Surrogate-model predictions

1. cubic trimolybdenum silicide (110) grown on cubic cesium bromide (110): ML-r2SCAN+rVV10 (remark: this method failed a lab check: work of separation) interface separation energy 0.75 J m-2